# Surrogate-model predictions (not first-principles results)

orthorhombic dicobalt silicide (100) deposited on rhombohedral thallium bismuth telluride (10-14) was studied in ML-r2SCAN+rVV10 (remark: this method failed a lab check), where its work of separation equals 2.5 J/m².

Within ML-r2SCAN+rVV10, tetragonal magnesium fluoride (110) deposited on rhombohedral KErTe2 (10-11) (remark: this method failed a lab check) is found to have a work of separation of 0.5 J/m².

rhombohedral RbTbSe2 (10-11) deposited on trigonal silicon nitride (10-10) was studied in ML-r2SCAN+rVV10 (remark: this method failed a lab check), where its work of separation equals 1.2 J/m².

tetragonal Ta2Se (001) deposited on orthorhombic BiGaO3 (001), coincidence cell 3 was studied in ML-r2SCAN+rVV10 (remark: this method failed a lab check), where its work of separation equals 0.4 J/m².

Within ML-r2SCAN+rVV10, F-43m ScPtSb(110) on F-43m GaP(100) (remark: this method failed a lab check) is found to have a work of separation of 1.6 J/m².

rhombohedral Pt3Te4 (0001) deposited on tetragonal tin monoxide (001) was studied in ML-r2SCAN+rVV10 (remark: this method failed a lab check), where its work of separation equals 0.4 J/m².

cubic ZrRh3 (100) deposited on rhombohedral aluminum carbide (0001) was studied in ML-r2SCAN+rVV10 (remark: this method failed a lab check), where its work of separation equals 2.5 J/m².

cubic silver (111) deposited on trigonal praseodymium oxyselenide (0001) was studied in ML-r2SCAN+rVV10 (remark: this method failed a lab check), where its work of separation equals 0.8 J/m².

R-3m Sr3V2O8(0001) on Fm-3m CsF(100), fit 2 was studied in ML-r2SCAN+rVV10 (remark: this method failed a lab check), where its work of separation equals 0.7 J/m².

Pmmn Cu3Ge(100) on P63/mmc WS2(0001), fit 2 was studied in ML-r2SCAN+rVV10 (remark: this method failed a lab check), where its work of separation equals 0.4 J/m².

Within ML-r2SCAN+rVV10, tetragonal gold(I) iodide (001) deposited on cubic SrTl (110) (remark: this method failed a lab check) is found to have a work of separation of 0.8 J/m².

Pm-3m TiIr3(100) on P63/mmc C(0001) was studied in ML-r2SCAN+rVV10 (remark: this method failed a lab check), where its work of separation equals 1.0 J/m².

cubic potassium chloride (100) deposited on cubic gold (111), coincidence cell 3 was studied in ML-r2SCAN+rVV10 (remark: this method failed a lab check), where its work of separation equals 0.5 J/m².

Within ML-r2SCAN+rVV10, trigonal silver subfluoride (10-10) deposited on tetragonal Ca4Sb2O (001) (remark: this method failed a lab check) is found to have a work of separation of 1.8 J/m².

Within ML-r2SCAN+rVV10, cubic barium fluoride (111) deposited on cubic silver hexafluoroantimonate (110) (remark: this method failed a lab check) is found to have a work of separation of 0.5 J/m².

cubic rhodium (110) deposited on hexagonal molybdenum monocarbide (11-20) was studied in ML-r2SCAN+rVV10 (remark: this method failed a lab check), where its work of separation equals 5.4 J/m².